Estimated by a model fitted to DFT

With ML-r²SCAN+rVV10, we obtain for P-3m1 TiTe2(0001) on P63/mmc Zn(0001) an ideal work of separation (W_sep) of 0.59 J/m².

With ML-r²SCAN+rVV10, we obtain for magnesium(0001) bonded to tantalum pentoxide (111) (B-type pentoxide type) (remark: this method failed a lab check: a work of adhesion's change between two substrates) a separation work of 1.08 J/m².

With ML-r²SCAN+rVV10, we obtain for nickel monoaluminide (110) bonded to tantalum disilicide (11−21) (C40 type) (remark: this method has passed no lab check, and failed one on pairs that react) a separation work of 3.07 J/m².

With ML-r²SCAN+rVV10, we obtain for orthorhombic indium(I) iodide (001) with a tetragonal rubidium tetrafluoroaluminate (100) overlayer an ideal work of separation (W_sep) of 0.35 J/m².

With ML-r²SCAN+rVV10, we obtain for tetragonal copper zinc germanium selenide (001) with a tetragonal SmSF(001) overlayer an ideal work of separation (W_sep) of 0.75 J/m².

With ML-r²SCAN+rVV10, we obtain for Pnnm FeP2(101) on Fm-3m SrO(100) an ideal work of separation (W_sep) of 0.86 J/m².

With ML-r²SCAN+rVV10, we obtain for tetragonal barium titanate (100) with a stannite silver zinc tin sulfide (110) overlayer an ideal work of separation (W_sep) of 0.53 J/m².

Calculations on hexagonal potassium bismuthide (10-10) with a fcc palladium(100) overlayer with ML-r²SCAN+rVV10 (remark: this method failed a lab check: work of separation) yield an ideal work of separation (W_sep) of 1.43 J/m².